# Properties predicted by machine learning for materials that may not exist (not first-principles results)

Ca3Pd2Sc (Imm2) / ML-r2SCAN / shear modulus 17 GPa
LaThCdSi3 (Pnma) / ML-PBEsol / shear modulus 48 GPa
Au5Zn4Sn (P4/mmm) / ML-r2SCAN / shear modulus 16 GPa
Cr2AlCu5 (I4/mmm) / ML-r2SCAN / shear modulus 64 GPa
HfPd2Au (I4/mmm) / ML-r2SCAN / shear modulus 74 GPa
Mn2Cu3Ni9B6 (Pbca) / ML-PBEsol / shear modulus 94 GPa
PbP2S7 (Fddd) / ML-r2SCAN+rVV10 / shear modulus 11 GPa
ZrVZn4 (P4/mmm) / ML-r2SCAN / shear modulus 51 GPa
Tm6Ni2Ga (Immm) / ML-r2SCAN / shear modulus 30 GPa
KDyS2 (R-3m) / ML-r2SCAN+rVV10 / shear modulus 33 GPa
ScCa2In9 (R-3m) / ML-r2SCAN / shear modulus 14 GPa
RbW4O12 (Im-3m) / ML-PBEsol / shear modulus 145 GPa
Li3Ni2In3 (R3m) / ML-r2SCAN / shear modulus 34 GPa
Ta3Ir2AsGaAl2 (Amm2) / ML-r2SCAN / shear modulus 88 GPa
SrHf2 (P-62m) / ML-PBEsol / shear modulus 24 GPa
Pt3Cu21Zn2Au10 (R3) / ML-r2SCAN / shear modulus 40 GPa